{"compound": "interface of NaxAg1−xSbO3 (x = 0.5) with LaGaO3, coherently strained to (001)-oriented AgNbO3", "method": "an ML model of a dielectric-dependent hybrid + spin-orbit coupling", "remark": "this method failed a lab check", "electron barrier from the first layer into the second [eV]": 3.61}
{"compound": "KTa0.75Nb0.25O3/Na0.5Ag0.5TaO3 on SrTiO3(001)", "method": "an ML model of a dielectric-dependent hybrid + spin-orbit coupling", "remark": "this method failed a lab check", "electron barrier from the first layer into the second [eV]": 0.58}
{"compound": "interface of AgNbO3 with LaxBi1−xAlO3 (x = 0.5), coherently strained to (001)-oriented LaGaO3", "method": "an ML model of a dielectric-dependent hybrid + spin-orbit coupling", "remark": "this method failed a lab check", "electron barrier from the first layer into the second [eV]": 1.40}
{"compound": "PbTiO3/Ba0.5Sr0.5TiO3 on AgTaO3(001)", "method": "an ML model of a dielectric-dependent hybrid + spin-orbit coupling", "remark": "this method failed a lab check", "electron barrier from the first layer into the second [eV]": 0.01}
{"compound": "interface of PbTiO3 with SrxCa1−xTiO3 (x = 0.5), coherently strained to (001)-oriented SrSnO3", "method": "an ML model of a dielectric-dependent hybrid + spin-orbit coupling", "remark": "this method failed a lab check", "electron barrier from the first layer into the second [eV]": 0.21}
{"compound": "interface of LaScO3 with YInO3, coherently strained to (001)-oriented BaTiO3", "method": "an ML model of a dielectric-dependent hybrid + spin-orbit coupling", "remark": "this method failed a lab check", "electron barrier from the first layer into the second [eV]": -1.30}
{"compound": "interface of SrHfO3 with KxNa1−xTaO3 (x = 0.5), coherently strained to (001)-oriented SrTiO3", "method": "an ML model of a dielectric-dependent hybrid + spin-orbit coupling", "remark": "this method failed a lab check", "electron barrier from the first layer into the second [eV]": -2.24}
{"compound": "interface of β-(AlxGa1−x)2O3 (x = 0.625) with β-Ga2O3, coherently strained to (001)-oriented β-Al1.5In0.5O3", "method": "an ML model of a dielectric-dependent hybrid + spin-orbit coupling", "remark": "this method failed a lab check", "electron barrier from the first layer into the second [eV]": -1.12}